Estimates, from a fitted model

Columns: ML-estimated band gap [electron-volts]; ML-estimated room-temperature thermal conductivity [W/(m K)]; ML-estimated volume per atom [Å³]; ML-estimated Young's modulus E [GPa]; ML-estimated bulk modulus B [gigapascals]
TbYbTe3 is 0.75 0.87 32 56 47.7
KGeBr3 is 2.93 0.52 33 16.3 11.8
Sr3Si2P0.4As3.6 is 1.32 2.01 26 74 47.8
Co4Sr(BiS5)2 is 0.50 1.60 19.5 81 59
TmTl2P2O7 is 4.10 1.30 15.5 63 49.4
Rb2ReH9 is 5.51 1.65 13.7 18.9 14.6
MoV3O9 is 1.38 2.69 12.9 96 58
SrHgGeTe4 is 1.02 0.52 33 32.6 26.9